formula  space group  theory  electron effective mass [m₀]
C₂K₂  Pnma  ML-r²SCAN  1.3
AsMnNbNiO₆  P31m  ML-r2SCAN+U  2.1
AgCu2TaTe4  I-42m  ML-r²SCAN  0.9
Sr5Ru3H16  R3m  ML-r²SCAN  1.4
Ag₂GeSiTe₆Zn₂  P1  ML-r²SCAN  0.4
GaCrO4  Cmcm  ML-r2SCAN+U  5
Ge₂S₅Se₃Zn₄  P1  ML-r2SCAN+rVV10  0.28
C5H8N4O4  Cc  ML-r2SCAN+rVV10  8
H₃RbZn  P6₃/mmc  ML-r²SCAN  0.4
F₆HgK₄  R-3c  ML-r²SCAN  0.8
Ac2SnTeH2SeS2  Pc  ML-r²SCAN  0.6
TiW2O6  P-1  ML-r2SCAN+U  1.8
GdY3Al4Se12  P-1  ML-r2SCAN+rVV10  5
PaSe₄Y  C2/m  ML-r2SCAN+rVV10  6
Ca₄N₄Sn  P-1  ML-r²SCAN  0.3
BAlSb2  P-4m2  ML-HSE06 with spin-orbit coupling where it matters, over all directions  0.24
Cl₆FrNaZr  P-31c  ML-r2SCAN+rVV10  16
C₁₂H₁₄AgF₆N₆Au  C2/c  ML-r2SCAN+rVV10  4
FrCaAlF6  Imma  ML-r²SCAN  0.5
Na₃O₁₉Sb₇  P6₃/m  ML-r²SCAN  0.4
ClF₈IO₄ScY  P2₁/c  ML-r2SCAN+rVV10  7
CsCu₃Se₂  P-3m1  ML-r2SCAN+rVV10  0.4
Na6Sn2O5  P-1  ML-r²SCAN  1.0
Ga₅La₃O₁₄Si  P3  ML-r²SCAN  0.5
CaF₆Si  P2₁/c  ML-r²SCAN  0.6
Co₄H₁₂MgSr  Cm  ML-r2SCAN+U  1.6
CaBiO(CO3)F  Pcca  ML-r²SCAN  0.6
Tl2Hf2SnSe6  C2/m  ML-r2SCAN+rVV10  0.7
F₁₃Fe₂H₂K₂Mg  I-42m  ML-r2SCAN+U  30
C₇H₉ClN₄O₂  P-1  ML-r2SCAN+rVV10  6
Cl₂CsCu₂I  P2₁/m  ML-r2SCAN+rVV10  0.4
Ag₃CuF₄₈Ta₈  P-1  ML-r²SCAN  19